Estimated by a model fitted to DFT

cubic calcium difluoride, C-for-Ca substitution complexed with the vanadium interstitial
functional: ML-HSE06
binding energy (positive if they attract) (between neutral defects): 4.01 eV

wurtzite ZnO, interstitial Li atom and the F_O substitutional defect on neighbouring sites
functional: estimated HSE06
binding energy (positive if they attract) (between neutral defects): -0.54 eV

4H-SiC (P63mc), Sb_C-Zn_Si pair
functional: ML-HSE06
binding energy of the +2 complex: 1.83 eV

o-HfO2 (Pca21), Si on Hf's site next to interstitial Cu
functional: estimated HSE06
binding energy (positive if they attract) (Si_Hf(0) + Cu_i(-1) → Si_Hf–Cu_i(-1)): 1.88 eV